Machine-learning estimates, not calculations

1. Si2N2O (Cmc21), Cl on O's site next to Mg on Si's site: ML-estimated HSE (remark: shallow levels aren't counted) transition level above valence band (-1/-3) 5.94 eV
2. bixbyite indium oxide (Ia-3), vanadium at an interstitial site next to copper at an interstitial site: surrogate HSE (remark: shallow levels aren't counted) transition level above valence band (+1/0) 2.51 eV
3. diamond cubic silicon (Fd-3m), indium-fluorine pair (In_Si–F_Si): ML-estimated HSE (remark: shallow levels aren't counted) transition level above valence band (0/-1) 1.11 eV
4. wurtzite aluminum nitride, magnesium-arsenic pair (Mg_Al–As_N): ML-estimated HSE (remark: shallow levels aren't counted) transition level above valence band (+3/+2) 0.66 eV
5. h-boron nitride (P6_3/mmc), chromium-tungsten pair (Cr_i–W_B): ML-predicted HSE (remark: shallow levels aren't counted) transition level above valence band (+1/0) 3.46 eV
6. monoclinic hafnium oxide, cobalt-arsenic pair (Co_i–As_O): ML-estimated HSE (remark: shallow levels aren't counted) transition level above valence band (0/-1) 4.34 eV
7. cubic calcium fluoride (Fm-3m), chlorine-selenium pair (Cl_i–Se_F): surrogate HSE (remark: shallow levels aren't counted) transition level above valence band (+1/0) 3.47 eV
8. zinc-blende ZnS (#216), complex of a boron-on-zinc substitution and a cobalt interstitial: ML-predicted HSE (remark: shallow levels aren't counted) transition level above valence band (+3/+2) 0.26 eV
9. monoclinic ordered Hf0.5Zr0.5O2 (Pc), sodium-lanthanum pair (Na_i–La_Zr), atomically ordered alloy: ML-HSE (remark: shallow levels aren't counted) transition level above valence band (0/-2) 5.32 eV
10. hafnon (hafnium silicate), carbon-carbon pair (C_Si–C_O): ML-estimated HSE (remark: shallow levels aren't counted) transition level above valence band (+6/+4) 1.41 eV
11. rutile germanium dioxide, iodine-aluminum pair (I_O–Al_Ge): ML-estimated HSE (remark: shallow levels aren't counted) transition level above valence band (+3/+2) 0.1 eV
12. sapphire (alumina), sodium-titanium pair (Na_i–Ti_Al): surrogate HSE (remark: shallow levels aren't counted) transition level above valence band (0/-2) 7.86 eV
13. hexagonal lanthanum oxide, silicon-carbon pair (Si_La–C_O): ML-predicted HSE (remark: shallow levels aren't counted) transition level above valence band (+5/+3) 2.78 eV
14. C (Fd-3m), Si on C's site next to interstitial vanadium (V, which isn't a vacancy): ML-estimated HSE (remark: shallow levels aren't counted) transition level above valence band (0/-1) 4.37 eV
15. zinc-blende gallium arsenide (F-43m), sodium-nitrogen pair (Na_Ga–N_As): estimated HSE (remark: shallow levels aren't counted) transition level above valence band (0/-1) 0.1 eV
16. low quartz (silica), tin-beryllium pair (Sn_Si–Be_Si): ML-predicted HSE (remark: shallow levels aren't counted) transition level above valence band (-1/-2) 3.13 eV
17. anatase titanium dioxide, tellurium-strontium pair (Te_O–Sr_Ti): estimated HSE (remark: shallow levels aren't counted) transition level above valence band (+2/0) 1.89 eV
18. monoclinic IGZO (P2/m), vacancy-sulfur pair (V_Ga–S_O), atomically ordered alloy: estimated HSE (remark: shallow levels aren't counted) transition level above valence band (+3/+2) 1.39 eV
19. 2H-MoS2 (P63/mmc), K on Mo's site next to Ti on Mo's site: ML-estimated HSE (remark: shallow levels aren't counted) transition level above valence band (-2/-3) 1.19 eV
20. 4H-silicon carbide, vanadium at an interstitial site next to an arsenic atom occupying a silicon lattice site: surrogate HSE (remark: shallow levels aren't counted) transition level above valence band (+1/0) 2.48 eV
21. zinc-blende gallium phosphide (F-43m), tantalum-silicon pair (Ta_Ga–Si_Ga): estimated HSE (remark: shallow levels aren't counted) transition level above valence band (+1/0) 1.92 eV
22. c-boron arsenide, silicon-chlorine pair (Si_As–Cl_As): surrogate HSE (remark: shallow levels aren't counted) transition level above valence band (0/-1) 1.6 eV
23. cubic scandium oxide (Ia-3), zirconium-yttrium pair (Zr_Sc–Y_Sc): ML-predicted HSE (remark: shallow levels aren't counted) transition level above valence band (+1/-1) 5.14 eV
24. ceria (CeO2) (Fm-3m), interstitial Cu next to interstitial Fe: estimated HSE (remark: shallow levels aren't counted) transition level above valence band (+4/+3) 1.48 eV